Predictions of a model fitted to DFT for known or invented materials (not calculations).

Pnma Ca2GeO4(101) on F-43m InSb(100); ML-r²SCAN+rVV10 (remark: this method failed a lab check); W_sep: 0.9 J/m²
film of YAg(100) (Pm-3m) on GaN(11-20) (P63mc); ML-r²SCAN+rVV10 (remark: this method failed a lab check); W_sep: 2.9 J/m²
film of Nb2Se(001) (C2/m) on CaZrO3(001) (Pnma); ML-r²SCAN+rVV10 (remark: this method failed a lab check); W_sep: 1.1 J/m²
film of W2C(010) (Pbcn) on PdTe2(0001) (P-3m1); ML-r²SCAN+rVV10 (remark: this method failed a lab check); W_sep: 2.4 J/m²
film of Ba2SnO4(001) (I4/mmm) on La2Si2O7(011) (P21/c); ML-r²SCAN+rVV10 (remark: this method failed a lab check); W_sep: 1.0 J/m²
film of BaH2(100) (Pnma) on CaSe(100) (Fm-3m); ML-r²SCAN+rVV10 (remark: this method failed a lab check); W_sep: 0.7 J/m²
film of MnBi(10-10) (P63/mmc) on GeO2(10-11) (P3121); ML-r²SCAN+rVV10 (remark: this method failed a lab check); W_sep: 1.3 J/m²
P-3m1 PtSe2(0001) on P63/mmc SrCuAs(0001), fit 2; ML-r²SCAN+rVV10 (remark: this method failed a lab check); W_sep: 1.0 J/m²
film of MgF2(100) (P42/mnm) on RbTmO2(10-14) (R-3m), lattice match 2; ML-r²SCAN+rVV10 (remark: this method failed a lab check); W_sep: 0.6 J/m²
I41/amd ZrSiO4(110) on I-42m Cu2CdSnS4(001); ML-r²SCAN+rVV10 (remark: this method failed a lab check); W_sep: 0.3 J/m²
film of BaNbO3(100) (Pm-3m) on Ti3Al(10-10) (P63/mmc); ML-r²SCAN+rVV10 (remark: this method failed a lab check); W_sep: 3.1 J/m²
film of ZrTe(10-11) (P-6m2) on Ba4As2O(001) (I4/mmm); ML-r²SCAN+rVV10 (remark: this method failed a lab check); W_sep: 1.1 J/m²
film of TbAs(100) (Fm-3m) on Ti3AlC2(0001) (P63/mmc); ML-r²SCAN+rVV10 (remark: this method failed a lab check); W_sep: 2.5 J/m²
film of Zr3AlN(010) (Cmcm) on Pd(111) (Fm-3m); ML-r²SCAN+rVV10 (remark: this method failed a lab check); W_sep: 5.3 J/m²
film of ZrO2(111) (Fm-3m) on Bi2O2Te(103) (I4/mmm); ML-r²SCAN+rVV10 (remark: this method failed a lab check); W_sep: 0.8 J/m²
film of Pt(111) (Fm-3m) on ScF3(110) (Pm-3m); ML-r²SCAN+rVV10 (remark: this method failed a lab check); W_sep: 0.5 J/m²
film of Ir(111) (Fm-3m) on CaTe(100) (Fm-3m); ML-r²SCAN+rVV10 (remark: this method failed a lab check); W_sep: 1.6 J/m²
film of SrPd5(10-10) (P6/mmm) on NiSi(011) (Pnma), lattice match 2; ML-r²SCAN+rVV10 (remark: this method failed a lab check); W_sep: 4.0 J/m²
film of HoTl(110) (Pm-3m) on CdS(11-20) (P63mc); ML-r²SCAN+rVV10 (remark: this method failed a lab check); W_sep: 1.4 J/m²
I4/mcm Zr2Si(211) on P-3m1 ZrS2(0001); ML-r²SCAN+rVV10 (remark: this method failed a lab check); W_sep: 1.6 J/m²
R-3m PtCoO2(0001) on R-3m KNdTe2(10-14); ML-r²SCAN+rVV10 (remark: this method failed a lab check); W_sep: 2.5 J/m²
film of LiF(100) (Fm-3m) on RhF3(11-20) (R-3c); ML-r²SCAN+rVV10 (remark: this method failed a lab check); W_sep: 1.0 J/m²
film of IrO2(101) (P42/mnm) on IrO2(110) (P42/mnm); ML-r²SCAN+rVV10 (remark: this method failed a lab check); W_sep: 3.1 J/m²
film of CuGaSe2(110) (I-42d) on LaOCl(001) (P4/nmm); ML-r²SCAN+rVV10 (remark: this method failed a lab check); W_sep: 0.3 J/m²